Predictions of a model fitted to DFT for materials that may not exist (not calculations)

* Rh4AlCu3O9 (#187): ML-r2SCAN+U bulk modulus B 199 GPa
* SrTiO3/YAlO3 on SrHfO3(001): an ML model of a dielectric-dependent hybrid + spin-orbit coupling (remark: this method failed a lab check) conduction-band edge of YAlO3 above that of SrTiO3 2.7 eV
* SnCuTb3S7 (#173), aluminum on the tin site (AlSn): ML-DFT-HSE06 (remark: further charges may be stable; 4f levels left out) trap level E_t − E_v (0/-) 0.2 eV
* crystalline Ta3Al gate electrode on amorphous Al2O3, interfacial oxygen 2 nm⁻²: ML-DFT-r2SCAN (remark: a learned potential made the glass) work of separation with slabs frozen at the interface geometry 2.7 J/m2
* C14H8N4Se2 (P21/c): ML-r2SCAN+rVV10 hole mass 4 m_e
* InCoAgCl6 (#163): ML-r2SCAN+U (remark: without LO-TO splitting) maximum zone-center phonon frequency (no LO-TO splitting) 300 cm⁻¹
* Bi8TcTi3 (#189), (11-20) surface plane: ML-RPBE E_ads(H) from RPBE -0.2 eV
* Ta3ZnLi3BaO12 (#148), neutral missing oxygen atom (VO), O-rich growth conditions: ML-DFT-r2SCAN E_f -0.3 eV
* CdSb32O47 (#1): ML-r2SCAN+U and HSE06 static dielectric constant κ 25
* L10 MnPt(110)/pyrochlore La2Sn2O7(100): ML-r2SCAN+rVV10 with HSE06 band edges (remark: this method failed a lab check) φ_Bn 1.4 eV
* amorphous Si53Al30Sc17 oxynitride with 11% N: ML-DFT-r2SCAN (remark: a learned potential made the glass) formation energy -2.9 eV/atom
* glassy HfO2–Y2O3–TiO2 (73.4 mol% HfO2, 13 mol% Y2O3, 13.6 mol% TiO2): ML-DFT-r2SCAN (remark: a learned potential made the glass) static dielectric constant 20